Estimated by a model fitted to DFT

Formula & Symmetry & System & Functional & Result \\
\hline
alpha-quartz GeO2 & - & H_{i}–Ti_{Ge} & estimated DFT-HSE06 & binding energy (positive if they attract) (between neutral defects) 0.15 eV \\
4H-SiC & P63mc & B on Si's site next to Re on C's site & estimated DFT-HSE06 & binding energy (positive if they attract) (B_Si(-1) + Re_C(+3) → B_Si–Re_C(+2)) 3.02 eV \\
cubic In2O3 & - & Ti_{In}–Lu_{In} & ML-DFT-HSE06 & binding energy (positive if they attract) (between neutral defects) 0.07 eV \\
hexagonal La2O3 & P-3m1, no. 164 & vanadium interstitial complexed with La-site Al & ML-estimated DFT-HSE06 & binding energy (positive if they attract) (Al_La(0) + vanadium_i(-1) → Al_La–vanadium_i(-1)) 0.96 eV \\
h-BN & P6_3/mmc, no. 194 & Sn_{B}–As_{B} & ML-DFT-HSE06 & binding energy (positive if they attract) (As_B(+2) + Sn_B(+1) → As_B–Sn_B(+3)) -1.83 eV \\
CaF2 & Fm-3m & Si on Ca's site next to interstitial Be & ML-estimated DFT-HSE06 & binding energy (positive if they attract) (between neutral defects) 1.99 eV \\
2H-AlN & - & Fe_{Al}–Be_{Al} & ML-predicted DFT-HSE06 & binding energy (positive if they attract) (Be_Al(-1) + Fe_Al(0) → Be_Al–Fe_Al(-1)) 0.11 eV \\
rutile TiO2 & - & Re_{Ti}–P_{O} & surrogate DFT-HSE06 & binding energy (positive if they attract) (P_O(-1) + Re_Ti(-1) → P_O–Re_Ti(-2)) 0.6 eV \\